Estimated by a model fitted to DFT

Q: What does surrogate HSE06 hybrid DFT give for a complex of an arsenic atom occupying an indium lattice site and a fluorine atom occupying a phosphorus lattice site (As_In–F_P) in zinc-blende indium(III) phosphide [F4̄3m]?
A: The E_bind (positive = bound) for As_In⁰ + F_P⁰ -> (As_In-F_P)⁰ is 1.53 eV.

Q: What does ML-HSE06 hybrid DFT give for a complex of a tungsten atom occupying a zirconium lattice site and an yttrium atom occupying a hafnium lattice site (W_Zr–Y_Hf) in ordered Hf₀.₅Zr₀.₅O₂ [Pc] (chemically ordered alloy)?
A: The E_bind (positive = bound) for W_Zr⁻¹ + Y_Hf⁻¹ -> (W_Zr-Y_Hf)⁻² is -0.06 eV.

Task: estimate the estimated HSE06 hybrid DFT result for a complex of a carbon atom occupying a silicon lattice site and a lithium interstitial defect (C_Si–Liᵢ) in low quartz (silicon dioxide).
Answer: E_bind (positive = bound) for C_Si⁺¹ + Liᵢ⁺¹ -> (C_Si-Liᵢ)⁺² -0.51 eV

Q: What does ML-estimated HSE06 hybrid DFT give for a complex of a hafnium atom occupying a zirconium lattice site and a lanthanum atom occupying a zirconium lattice site (Hf_Zr–La_Zr) in zircon-type ZrSiO₄?
A: The E_bind (positive = bound) for neutral pair from neutral constituents is 0.08 eV.

Task: estimate the ML-predicted HSE06 hybrid DFT result for B on In's site next to a vacancy of Zn in InGaZnO4 [P2/m] (an ordered alloy).
Answer: E_bind (positive = bound) for B_In⁰ + V_Zn⁺¹ -> (B_In-V_Zn)⁺¹ 0.6 eV

Q: What does ML-estimated HSE06 hybrid DFT give for a complex of a tantalum atom occupying an aluminum lattice site and a tantalum atom occupying an aluminum lattice site (Ta_Al–Ta_Al) in θ-aluminum oxide?
A: The E_bind (positive = bound) for Ta_Al⁻¹ + Ta_Al⁰ -> (Ta_Al-Ta_Al)⁻¹ is 1.53 eV.

Q: What does surrogate HSE06 hybrid DFT give for a complex of a magnesium atom occupying an aluminum lattice site and a phosphorus atom occupying an aluminum lattice site (Mg_Al–P_Al) in w-aluminum nitride?
A: The E_bind (positive = bound) for Fermi energy at the conduction band edge is -0.63 eV.

Task: estimate the estimated HSE06 hybrid DFT result for a complex of a tantalum atom occupying a tungsten lattice site and a nickel interstitial defect (Ta_W–Niᵢ) in 2H-tungsten disulphide.
Answer: E_bind (positive = bound) for neutral pair from neutral constituents 1.25 eV

Q: What does ML-HSE06 hybrid DFT give for Hf on Cd's site next to interstitial Na in zinc-blende CdTe [F-43m]?
A: The E_bind (positive = bound) for neutral pair from neutral constituents is 0.14 eV.

Task: estimate the ML-predicted HSE06 hybrid DFT result for a complex of a carbon atom occupying a nitrogen lattice site and an yttrium atom occupying a gallium lattice site (C_N–Y_Ga) in wurtzite gallium(III) nitride.
Answer: E_bind (positive = bound) for C_N⁻¹ + Y_Ga⁰ -> (C_N-Y_Ga)⁻¹ -0.43 eV

Q: What does estimated HSE06 hybrid DFT give for a complex of a carbon atom occupying an oxygen lattice site and a carbon atom occupying a tin lattice site (C_O–C_Sn) in tetragonal stannous oxide?
A: The E_bind (positive = bound) for C_O⁺⁴ + C_Sn⁰ -> (C_O-C_Sn)⁺⁴ is 2.51 eV.

Task: estimate the ML-estimated HSE06 hybrid DFT result for a complex of a sodium atom occupying a boron lattice site and a tin atom occupying a boron lattice site (Na_B–Sn_B) in c-boron nitride.
Answer: E_bind (positive = bound) for Na_B⁻¹ + Sn_B⁺¹ -> (Na_B-Sn_B)⁰ 1.34 eV